- monoclinic Fr5 In1 Te4 (#5): ML-r2SCAN with spin–orbit coupling r2SCAN+SOC band gap 1.73 eV
- monoclinic Cl8 Cr2 Ga2 Se7 (#15): ML-r2SCAN with spin–orbit coupling r2SCAN+SOC band gap 1.53 eV
- orthorhombic Cu1 Li1 S2 Tl2 (#72): ML-r2SCAN with spin–orbit coupling r2SCAN+SOC band gap 0.55 eV
- orthorhombic Al1 S4 Sc1 Zn1 (#74): ML-r2SCAN with spin–orbit coupling r2SCAN+SOC band gap 1.42 eV
- rhombohedral thallium hexafluoroaluminate (Tl3AlF6) (#148): ML-r2SCAN with spin–orbit coupling r2SCAN+SOC band gap 3.86 eV
- BiInBr6 (C2): ML-r2SCAN with spin–orbit coupling r2SCAN+SOC band gap 2.53 eV
- orthorhombic F7 Sb1 Sn2 (#62): ML-r2SCAN with spin–orbit coupling r2SCAN+SOC band gap 4.13 eV
- La7YAl2Ag2Se16 (P21/c): ML-r2SCAN with spin–orbit coupling r2SCAN+SOC band gap 1.85 eV
- orthorhombic Ge1 Se4 Si1 (#17): ML-r2SCAN with spin–orbit coupling r2SCAN+SOC band gap 1.70 eV
- tetragonal Be1 O7 Pd7 S1 (#135): ML-r2SCAN with spin–orbit coupling r2SCAN+SOC band gap 0.27 eV
- C16Br20MgO12P2 (P-1): ML-r2SCAN with spin–orbit coupling r2SCAN+SOC band gap 3.37 eV
- monohydrocalcite (CaCO3·H2O): ML-r2SCAN with spin–orbit coupling r2SCAN+SOC band gap 5.93 eV
- orthorhombic Ag4 Be3 Na2 Se12 Sn3 (#42): ML-r2SCAN with spin–orbit coupling r2SCAN+SOC band gap 0.96 eV
- monoclinic Hg1 Mg1 O2 (#5): ML-r2SCAN with spin–orbit coupling r2SCAN+SOC band gap 2.25 eV
- monoclinic Br3 Cl1 Hg1 Na2 (#8): ML-r2SCAN with spin–orbit coupling r2SCAN+SOC band gap 2.43 eV
- Mg4GeI4 (C2/m): ML-r2SCAN with spin–orbit coupling r2SCAN+SOC band gap 1.33 eV